Estimates, from a fitted model

Columns: ML-estimated energy gap [eV]; ML-estimated volume per atom [Å³]; ML-estimated bulk modulus [GPa]
Ga<sub>1.66</sub>Fe<sub>0.34</sub>O<sub>3</sub>: 3.1, 10.5, 199
Al<sub>2</sub>CoOF<sub>6</sub>: 4.9, 10.8, 105
GeS<sub>3</sub>: 2.7, 25, 13.8
MgIn<sub>3</sub>SiP<sub>5</sub>: 2.1, 23, 74
Mn0.6In0.4CuS2: 1.7, 20, 70
CeCl4O12: 4.3, 15.1, 20.4
Li<sub>2</sub>SrGeS<sub>3.97</sub>Se<sub>0.03</sub>: 3.7, 21, 43.6
K<sub>0.651</sub>Sr<sub>0.998</sub>Ce<sub>0.001</sub>P<sub>1.35</sub>O<sub>4</sub>: 6.9, 15.0, 55
GaS3: 2.5, 23, 23.3
P21/c Ba2Ca2Al3.92Fe0.08O10: 4.5, 13.7, 107
InAs<sub>0.75</sub>Sb<sub>0.25</sub>: 0.20, 29, 56
Te<sub>0.02</sub>B<sub>0.98</sub>: 1.8, 7.9, 183
TlAuBr<sub>3</sub> (No. 139): 1.3, 31, 17.8
Cd2N3Ta: 1.9, 14.1, 132
Tl<sub>2</sub>Ge(AsSe<sub>3</sub>)<sub>2</sub>: 1.3, 27, 22.9
Mn2O7Sr3: 1.4, 12.5, 138
Sr3Yb2O5Br2: 3.5, 18.5, 70
Cs<sub>2</sub>SnP<sub>1.7</sub>Sb<sub>0.3</sub>Se<sub>6</sub>: 1.9, 33, 14.7
AgIn<sub>0.97</sub>Ga<sub>0.03</sub>O<sub>2</sub>: 2.5, 14.5, 135
CsY<sub>0.4</sub>Ga<sub>0.6</sub>CdSe<sub>3</sub>: 2.4, 31, 24.4
CdLa<sub>2</sub>Te<sub>4</sub>: 1.2, 34, 42.4
Ca2Sb2Te7: 0.58, 32, 33.6
TaClO<sub>4</sub> (No. 33): 4.2, 15.8, 36.1
NaNd<sub>0.02</sub>Gd<sub>0.98</sub>S<sub>2</sub>: 3.7, 23, 46.5
Nd<sub>2</sub>O<sub>2</sub>CN<sub>2</sub>: 4.2, 15.5, 114
I-42m HgPd2I4: 1.7, 32, 19.2
Sr<sub>2</sub>CdN<sub>2</sub>: 1.3, 20, 67
SbPS: 1.5, 24, 24.1
Tl<sub>3</sub>Ag<sub>8</sub>Se<sub>6</sub>: 0.71, 23, 40.4
ZnHg<sub>2</sub>Te<sub>3</sub>: 0.35, 32, 43.8
PAs<sub>1.58</sub>O<sub>0.39</sub>: 1.1, 22, 25.6
Ca<sub>6</sub>S<sub>5</sub>Te: 4.0, 25, 58